Compound & Symmetry & Theory & Predicted bandgap energy [eV] \\
\hline
Mn6Co15Ag13Ir26 & R3m & ML-r²SCAN & 0.00 \\
Ti$_{15}$In$_{12}$Pd$_2$Pt & No. 123 & ML-r²SCAN & 0.00 \\